Estimates for ideal, clean interfaces

Task: estimate the ML-predicted r²SCAN+rVV10 result for a Co (0001) coating on Mo-ended Mo3Si (001) (remark: this method has passed no lab check, and failed one on pairs that react).
Answer: work of separation 3.9 J/m^2